Machine-learning estimates, not calculations

silicon, interstitial H and Si at an interstitial site side by side; ML-predicted HSE06; binding energy (positive if they attract) (between neutral defects) 2.33 eV
rhombohedral YOF, Be_i carrying total charge +2; estimated HSE06; hopping barrier for long-range diffusion 1.13 eV
SiC, P interstitial [0], 4H; surrogate HSE06; migration barrier 1.47 eV
monoclinic HfO2, Be on Hf's site next to Ni on Hf's site; ML-estimated HSE06; pair binding energy (Be_Hf(-2) + Ni_Hf(-2) → Be_Hf–Ni_Hf(-4)) -0.4 eV
m-ZrO2, In_Zr-Si_Zr complex; ML-predicted HSE06; binding energy (attraction positive) for In_Zr(-1) + Si_Zr(-1) → In_Zr–Si_Zr(-2) 0.12 eV
θ-Al2O3, Ag replacing an Al atom next to substitutional W on the Al sublattice; ML-HSE06; binding energy (attraction positive) for Ag_Al(-2) + W_Al(+2) → Ag_Al–W_Al(0) 2.12 eV
wurtzite AlN in P63mc, nearest-neighbor pair of Fe at an Al site and As on the Al site; estimated HSE06; binding energy (attraction positive) for As_Al(+2) + Fe_Al(0) → As_Al–Fe_Al(+2) 0.02 eV
wurtzite GaN, nearest-neighbour configuration of the Cu_Ga substitutional defect and one Ga atom in an interstitial position; ML-estimated HSE06; complex binding energy, Cu_Ga(-1) + Ga_i(+3) → Cu_Ga–Ga_i(+2) 3.41 eV